Formula & Symmetry & Case & Method & Remark & (0/-1) level relative to the valence band maximum [eV] \\
\hline
tetragonal SrZn2N2 & I4/mcm, tetragonal & S_N & ML-r2SCAN with HSE06 band edges & further charges may be stable & 1.93 \\